Machine-learning estimates, not calculations

{"compound": "film of rhombohedral RbLuSe2(0001) on hexagonal CdS(11-20)", "method": "ML-estimated r²SCAN+rVV10", "work of separation [J m⁻²]": 0.35}
{"compound": "film of orthorhombic NiGe(011) on cubic CoAl(111)", "method": "ML-estimated r²SCAN+rVV10", "work of separation [J m⁻²]": 3.62}
{"compound": "film of orthorhombic CaPtO3(011) on orthorhombic Mg2SiO4(100)", "method": "ML-estimated r²SCAN+rVV10", "work of separation [J m⁻²]": 1.32}
{"compound": "film of W(110) (Pm-3n) on rhombohedral GaBO3(10-11)", "method": "ML-estimated r²SCAN+rVV10", "remark": "this method failed a lab check: work of separation", "work of separation [J m⁻²]": 2.04}
{"compound": "film of orthorhombic MoO3(100) on orthorhombic CdP2(100)", "method": "ML-estimated r²SCAN+rVV10", "work of separation [J m⁻²]": 0.7}
{"compound": "B-type pentoxide-type Ta2O5(111) with a Zr(0001) overlayer", "method": "ML-estimated r²SCAN+rVV10", "remark": "this method failed a lab check: a work of adhesion's change between two substrates", "work of separation [J m⁻²]": 2.64}
{"compound": "Cmcm FeAl6(001) on P6222 NbSi2(10-10)", "method": "ML-estimated r²SCAN+rVV10", "work of separation [J m⁻²]": 3.16}
{"compound": "film of orthorhombic Zn2SnO4(010) [spinel (110)] on rhombohedral CuAlO2(01-12)", "method": "ML-estimated r²SCAN+rVV10", "work of separation [J m⁻²]": 1.4}